Rough figures, taken from calculations and perturbed at random

monoclinic HfO2 in P21/c, N on O's site next to S on O's site
functional: approximate HSE06
remark: N_O–S_O(+5) may not be converged; the host may rearrange around N_O–S_O(+3); a level of N_O–S_O may be missing
transition level above valence band (+5/+3): 1.45 eV

α-quartz silica in P3221, Mg incorporated on the Si sublattice adjacent to As incorporated on the Si sublattice (MgSi–AsSi)
functional: approximate HSE06
transition level above valence band (0/-1): 1.85 eV

periclase (magnesium oxide), Li incorporated on the Mg sublattice adjacent to Ga incorporated on the Mg sublattice (LiMg–GaMg)
functional: approximate HSE06
transition level above valence band (0/-2): 6.05 eV

diamond cubic Si in Fd-3m, N on Si's site next to a vacancy of Si
functional: approximate HSE06
transition level above valence band (0/-1): 0.96 eV

2H-tungsten diselenide in P63/mmc, Ta incorporated on the W sublattice adjacent to N incorporated on the Se sublattice (TaW–NSe)
functional: approximate HSE06
transition level above valence band (0/-1): 0.79 eV

monoclinic HZO in Pc, Y incorporated on the Zr sublattice adjacent to C incorporated on the O sublattice (YZr–CO), alloy in an ordered configuration
functional: approximate HSE06
transition level above valence band (+1/-1): 3.64 eV

CuAu-I ordered InGaAs2, H interstitial adjacent to S incorporated on the As sublattice (H_{i}–S_{As}), alloy in an ordered configuration
functional: approximate HSE06
transition level above valence band (+2/0): 0.41 eV

monoclinic ZrO2 in P21/c, N on O's site next to a vacancy of O
functional: approximate HSE06
transition level above valence band (+1/0): 4.25 eV

β-silicon nitride in P63/m, Ti incorporated on the Si sublattice adjacent to P incorporated on the Si sublattice (TiSi–PSi)
functional: approximate HSE06
remark: some electrons of P_Si–Ti_Si(-3) may be the host's own
transition level above valence band (-2/-3): 5.7 eV

cubic calcium fluoride, F vacancy adjacent to O incorporated on the F sublattice (VF–OF)
functional: approximate HSE06
remark: the host may rearrange around O_F–v_F(+2)
transition level above valence band (+2/+1): 2.05 eV

hafnon (hafnium silicate), Si on the Hf site adjacent to Al incorporated on the Si sublattice (SiHf–AlSi)
functional: approximate HSE06
remark: Al_Si–Si_Hf(+1) can rearrange into a lower defect; Al_Si–Si_Hf can rearrange into a lower defect; the host may rearrange around Al_Si–Si_Hf(+1); the host may rearrange around Al_Si–Si_Hf(+2)
transition level above valence band (+2/+1): 0.11 eV

wurtzite gallium nitride, Zn incorporated on the Ga sublattice adjacent to Fe incorporated on the Ga sublattice (ZnGa–FeGa)
functional: approximate HSE06
transition level above valence band (0/-1): 0.35 eV

alpha-aluminum oxide, O vacancy adjacent to Ge incorporated on the Al sublattice (VO–GeAl)
functional: approximate HSE06
remark: Ge_Al–v_O(-3) can rearrange into a lower defect; Ge_Al–v_O can rearrange into a lower defect
transition level above valence band (-2/-3): 7.43 eV

4H-silicon carbide, P incorporated on the C sublattice adjacent to Mg incorporated on the Si sublattice (PC–MgSi)
functional: approximate HSE06
transition level above valence band (+1/0): 0.86 eV

wurtzite aluminum nitride in P63mc, Ga incorporated on the Al sublattice adjacent to C incorporated on the N sublattice (GaAl–CN)
functional: approximate HSE06
transition level above valence band (0/-1): 1.45 eV

wurtzite zinc oxide in P63mc, Sn incorporated on the Zn sublattice adjacent to F incorporated on the O sublattice (SnZn–FO)
functional: approximate HSE06
transition level above valence band (+3/+1): 1.54 eV

cubic boron nitride in F-43m, N vacancy (VN)
functional: approximate HSE06
remark: v_N can rearrange into a lower defect
transition level above valence band (+2/+1): 0.97 eV

cubic yttria in Ia-3, O self-interstitial adjacent to Si incorporated on the Y sublattice (O_{i}–Si_{Y})
functional: approximate HSE06
transition level above valence band (-1/-3): 5.16 eV

bixbyite indium(III) oxide in Ia-3, Mo incorporated on the In sublattice adjacent to Hf incorporated on the In sublattice (MoIn–HfIn)
functional: approximate HSE06
transition level above valence band (+3/+2): 2.19 eV

monoclinic IGZO in P2/m, In vacancy adjacent to Li incorporated on the Zn sublattice (VIn–LiZn), alloy in an ordered configuration
functional: approximate HSE06
remark: Li_Zn–v_In(-4) may not be converged; Li_Zn–v_In can rearrange into a lower defect
transition level above valence band (-3/-4): 2.31 eV

alpha-quartz germania in P3121, Y incorporated on the Ge sublattice adjacent to N incorporated on the O sublattice (YGe–NO)
functional: approximate HSE06
remark: N_O–Y_Ge can rearrange into a lower defect
transition level above valence band (0/-1): 3.83 eV

zinc-blende SiGe in F-43m, P incorporated on the Ge sublattice adjacent to As incorporated on the Si sublattice (PGe–AsSi), alloy in an ordered configuration
functional: approximate HSE06
remark: As_Si–P_Ge(+2) can rearrange into a lower defect; As_Si–P_Ge can rearrange into a lower defect
transition level above valence band (+2/+1): 0 eV

rhombohedral LaAlO3 in R-3c, F on O's site next to Mg on Al's site
functional: approximate HSE06
transition level above valence band (+2/+1): 0.2 eV

zinc-blende GaAs in F-43m, vacancy of Ga next to interstitial H
functional: approximate HSE06
remark: v_Ga–H_i can rearrange into a lower defect
transition level above valence band (0/-1): 0.2 eV

zinc-blende InP in F-43m, As on In's site
functional: approximate HSE06
transition level above valence band (+2/+1): 0.53 eV